Output of a DFT surrogate (not simulated directly).

When a fcc Pd(110) contact to perovskite GdGaO₃(001) is calculated with ML-r2SCAN+rVV10 with HSE06 band edges (remark: this method failed a lab check; 4f levels left out), the electron barrier is 3.30 eV.
When a cubic VH₂(111) contact to columbite CaNb₂O₆(110) is calculated with ML-r2SCAN+rVV10 with HSE06 band edges (remark: this method failed a lab check), the electron barrier is 1.22 eV.
When a TiSi₂(010) [Fddd] contact to cubic CdS(110) is calculated with ML-r2SCAN+rVV10 with HSE06 band edges (remark: this method failed a lab check), the electron barrier is 0.09 eV.
When a cubic Mo₃Ga(100) contact to α-GaGeTe(0001), lattice match 2 is calculated with ML-r2SCAN+rVV10 with HSE06 band edges (remark: this method failed a lab check), the electron barrier is 0.53 eV.
We ran ML-r2SCAN+rVV10 with HSE06 band edges on a cubic HoTe(100) contact to hexagonal LiO(101̄0) (remark: this method failed a lab check; 4f levels left out) and found that its electron barrier is 2.09 eV.
When a hexagonal Dy(101̄0) contact to cubic BaSnO₃(110), lattice match 2 is calculated with ML-r2SCAN+rVV10 with HSE06 band edges (remark: this method failed a lab check; 4f levels left out), the electron barrier is -0.87 eV.
When Fm-3m NiSi2(110) on F-43m GaSb(100) is calculated with ML-r2SCAN+rVV10 with HSE06 band edges (remark: this method failed a lab check), the electron barrier is 0.62 eV.
We ran ML-r2SCAN+rVV10 with HSE06 band edges on a hexagonal Sc₅Ge₃(101̄0) contact to orthorhombic MoO₃(100) (remark: this method failed a lab check) and found that its electron barrier is 0.23 eV.
When a CrB-type TaB(111) contact to tetragonal SnO(001) is calculated with ML-r2SCAN+rVV10 with HSE06 band edges (remark: this method failed a lab check), the electron barrier is -0.16 eV.
We ran ML-r2SCAN+rVV10 with HSE06 band edges on a fcc Au(100) contact to cubic MgAl₂O₄(110) (remark: this method failed a lab check) and found that its electron barrier is 3.89 eV.
We ran ML-r2SCAN+rVV10 with HSE06 band edges on a hexagonal ZrNi₃(101̄1) contact to trirutile ZnSb₂O₆(100) (remark: this method failed a lab check) and found that its electron barrier is -0.54 eV.
When a tetragonal Nb₄N₅(100) contact to rhombohedral RbErS₂(101̄4) is calculated with ML-r2SCAN+rVV10 with HSE06 band edges (remark: this method failed a lab check; 4f levels left out), the electron barrier is 0.73 eV.
We ran ML-r2SCAN+rVV10 with HSE06 band edges on a L12 CuAu₃(110) contact to cubic AlP(110) (remark: this method failed a lab check) and found that its electron barrier is 0.94 eV.
We ran ML-r2SCAN+rVV10 with HSE06 band edges on a MAX-phase Ti₂AlN(0001) contact to cubic SiGe(110) (remark: this method failed a lab check) and found that its electron barrier is 0.61 eV.
We ran ML-r2SCAN+rVV10 with HSE06 band edges on an α-Ga(001) contact to spinel ZnCr₂O₄(111) (remark: this method failed a lab check) and found that its electron barrier is 1.99 eV.
We ran ML-r2SCAN+rVV10 with HSE06 band edges on a cubic YB₆(111) contact to orthorhombic SrSi₆N₈(010) (remark: this method failed a lab check) and found that its electron barrier is 2.25 eV.
We ran ML-r2SCAN+rVV10 with HSE06 band edges on Fm-3m Au(111) on Pna21 MgSiN2(100) (remark: this method failed a lab check) and found that its electron barrier is 3.54 eV.
When a cubic Cu₃Au(110) contact to cubic SiC₂N₄(111) is calculated with ML-r2SCAN+rVV10 with HSE06 band edges (remark: this method failed a lab check), the electron barrier is 2.93 eV.
We ran ML-r2SCAN+rVV10 with HSE06 band edges on a hexagonal SrPd₅(101̄0) contact to tetragonal AgGaSe₂(110) (remark: this method failed a lab check) and found that its electron barrier is 0.31 eV.
When a hexagonal Ti₂GaC(0001) contact to cubic Na₂S(110), lattice match 3 is calculated with ML-r2SCAN+rVV10 with HSE06 band edges (remark: this method failed a lab check), the electron barrier is 0.03 eV.
When a tetragonal NbAs(001) contact to orthorhombic SrSnO₃(001) is calculated with ML-r2SCAN+rVV10 with HSE06 band edges (remark: this method failed a lab check), the electron barrier is -0.15 eV.
We ran ML-r2SCAN+rVV10 with HSE06 band edges on a cubic HoTe(100) contact to orthorhombic MgB₄(101) (remark: this method failed a lab check; 4f levels left out) and found that its electron barrier is 0.79 eV.
When a cubic DyH₂(111) contact to tetragonal ZrO₂(101) is calculated with ML-r2SCAN+rVV10 with HSE06 band edges (remark: this method failed a lab check; 4f levels left out), the electron barrier is 0.92 eV.
When a rhombohedral Sb(0001) contact to ilmenite-type CaSnO₃(0001) is calculated with ML-r2SCAN+rVV10 with HSE06 band edges (remark: this method failed a lab check), the electron barrier is 2.78 eV.
We ran ML-r2SCAN+rVV10 with HSE06 band edges on a tetragonal MnGa(110) contact to cubic Sc₂O₃(110) (remark: this method failed a lab check) and found that its electron barrier is 1.84 eV.
When a hexagonal Ru₇B₃(0001) contact to monoclinic HfS₃(001) is calculated with ML-r2SCAN+rVV10 with HSE06 band edges (remark: this method failed a lab check), the electron barrier is 0.21 eV.
We ran ML-r2SCAN+rVV10 with HSE06 band edges on P-3m1 SiTe2(0001) on Fm-3m Cs2ZrCl6(111) (remark: this method failed a lab check) and found that its electron barrier is 2.11 eV.
When a rhombohedral Sb(0001) contact to orthorhombic MgSiN₂(010) is calculated with ML-r2SCAN+rVV10 with HSE06 band edges (remark: this method failed a lab check), the electron barrier is 3.16 eV.
We ran ML-r2SCAN+rVV10 with HSE06 band edges on a fcc Ag(100) contact to wurtz-stannite Cu₂HgSiS₄(010) (remark: this method failed a lab check) and found that its electron barrier is 0.37 eV.
When a cubic Ir(100) contact to tetragonal LaOF(100), lattice match 4 is calculated with ML-r2SCAN+rVV10 with HSE06 band edges (remark: this method failed a lab check), the electron barrier is 3.53 eV.
We ran ML-r2SCAN+rVV10 with HSE06 band edges on a β-W(110) contact to trigonal CaMg₂As₂(0001) (remark: this method failed a lab check) and found that its electron barrier is 0.58 eV.
We ran ML-r2SCAN+rVV10 with HSE06 band edges on a hexagonal NiSb(0001) contact to zircon-type GdVO₄(110) (remark: this method failed a lab check; 4f levels left out) and found that its electron barrier is 0.50 eV.